glassy Al66H34 (1.626 g/cm3) / ML-r2SCAN (remark: a learned potential made the glass) / static dielectric constant 10.4
glassy ZrO2–Bi2O3–TiO2 (66.3 mol% ZrO2, 20.5 mol% Bi2O3, 13.3 mol% TiO2) / ML-r2SCAN (remark: a learned potential made the glass) / static dielectric constant 25.5
glassy Fe55Te45 / ML-r2SCAN (remark: a learned potential made the glass) / static dielectric constant 19.1
glassy Al0.65Zr0.35O0.69N0.66 / ML-r2SCAN (remark: a learned potential made the glass) / static dielectric constant 16.1
glassy TiO2–P2O5 (71.8 mol% TiO2, 28.2 mol% P2O5) / ML-r2SCAN (remark: a learned potential made the glass) / static dielectric constant 13.6
amorphous B74Al26 oxynitride with 28% N / ML-r2SCAN (remark: a learned potential made the glass) / static dielectric constant 5.19
glassy Al2O3–La2O3–P2O5–B2O3 (58 mol% Al2O3, 23 mol% La2O3, 14 mol% P2O5, 5 mol% B2O3) / ML-r2SCAN (remark: a learned potential made the glass) / static dielectric constant 10.9
glassy SiO2–Al2O3–CaO (63.3 mol% SiO2, 26.6 mol% Al2O3, 10.1 mol% CaO) / ML-r2SCAN (remark: a learned potential made the glass) / static dielectric constant 5.95